Surrogate-model predictions

compound, space group, system, method, remark, result
InGaZnO₄, P2/m, "strontium substituting for zinc neighboring calcium substituting for zinc, alloy with ordered site occupancy", ML-estimated DFT-HSE06, shallow levels aren't counted, ε(+/0) − E_v 0.23 eV
C, Fd-3m, interstitial iron neighboring phosphorus at a substitutional site, estimated DFT-HSE06, -, complex binding energy (isolated defects minus complex) for neutral defects 1.75 eV
α-quartz SiO2, P3221, C on Si's site next to Y on Si's site, ML-estimated DFT-HSE06, -, complex binding energy (isolated defects minus complex) for Fermi energy at the conduction band edge 0.75 eV
ZrSiO₄, I4₁/amd, interstitial potassium neighboring zinc substituting for zirconium, ML-DFT-HSE06, -, complex binding energy (isolated defects minus complex) for Zn_Zr× + Kᵢ• → (Zn_Zr-Kᵢ)• 0.78 eV
2H-WS₂, P6₃/mmc, yttrium substituting for tungsten neighboring lithium substituting for tungsten, ML-predicted DFT-HSE06, shallow levels aren't counted, E_c − ε(2-/3-) 0.18 eV
monoclinic HfO₂, P2₁/c, interstitial nitrogen neighboring lanthanum substituting for hafnium, ML-estimated DFT-HSE06, shallow levels aren't counted, E_c − ε(2+/+) 4.45 eV
diamond cubic Si, Fd-3m, Te on Si's site next to interstitial Li, surrogate DFT-HSE06, -, complex binding energy (isolated defects minus complex) for neutral defects 0.43 eV
zinc-blende GaAs, F-43m, Cu on Ga's site next to interstitial F, surrogate DFT-HSE06, -, complex binding energy (isolated defects minus complex) for Fermi energy at mid-gap -0.15 eV
4H-SiC, P6₃mc, interstitial potassium neighboring bismuth substituting for silicon, ML-estimated DFT-HSE06, -, complex binding energy (isolated defects minus complex) for Bi_Si′ + Kᵢ• → (Bi_Si-Kᵢ)× 0.73 eV
wurtzite GaN, P6₃mc, vacant nitrogen site neighboring silicon substituting for gallium, estimated DFT-HSE06, shallow levels aren't counted, ε(4+/2+) − E_v 0.1 eV
bixbyite Sc₂O₃, Ia-3, "Coᵢ migration, +3 charge state", ML-predicted DFT-r2SCAN, -, migration barrier 1.96 eV
monoclinic ZrO₂, P2₁/c, interstitial copper neighboring tungsten substituting for zirconium, ML-estimated DFT-HSE06, shallow levels aren't counted, ε(2+/+) − E_v 3.3 eV
GaSb, F-43m, "Nb migration by the interstitial mechanism, zinc-blende, charge +2", ML-DFT-r2SCAN, -, migration barrier 1.55 eV
rutile GeO₂, P4₂/mnm, interstitial cobalt neighboring nitrogen substituting for oxygen, ML-DFT-HSE06, shallow levels aren't counted, ε(2+/+) − E_v 1.41 eV
alpha-SnO, P4/nmm, interstitial nitrogen neighboring chlorine substituting for oxygen, ML-estimated DFT-HSE06, shallow levels aren't counted, E_c − ε(2+/0) 0.61 eV
alpha-Al2O3, R-3c, Ta on Al's site next to interstitial Mn, estimated DFT-HSE06, shallow levels aren't counted, ε(3+/2+) − E_v 3.89 eV
wurtzite AlN, P6₃mc, "Mnᵢ migration, +3 charge state", ML-estimated DFT-HSE06, -, migration barrier 2.16 eV
2H-MoS₂, P6₃/mmc, nitrogen substituting for sulfur neighboring copper substituting for molybdenum, ML-DFT-HSE06, shallow levels aren't counted, ε(-/2-) − E_v 0.7 eV
monoclinic Ga₂O₃, -, zinc substituting for gallium neighboring tungsten substituting for gallium, ML-estimated DFT-HSE06, -, complex binding energy (isolated defects minus complex) for W_Ga× + Zn_Ga′ → (W_Ga-Zn_Ga)′ 0.06 eV
wurtzite BeO, P6₃mc, "vacancy-assisted diffusion of substitutional phosphorus on oxygen sites, +3 charge state", estimated DFT-HSE06, -, migration barrier 3.2 eV
hexagonal BN, P6₃/mmc, "Pdᵢ migration, +2 charge state", ML-DFT-r2SCAN, -, migration barrier 0.43 eV
rutile SnO2, P42/mnm, C on O's site next to Ca on Sn's site, ML-DFT-HSE06, -, complex binding energy (isolated defects minus complex) for C_O•••••• + Ca_Sn′′ → (C_O-Ca_Sn)•••• 5.22 eV
bulk 2H-WSe₂, P6₃/mmc, "Asᵢ migration, neutral", ML-DFT-r2SCAN, -, migration barrier 0.9 eV
Si2N2O, Cmc21, vacancy of N next to interstitial Be, surrogate DFT-HSE06, -, complex binding energy (isolated defects minus complex) for neutral defects 3.5 eV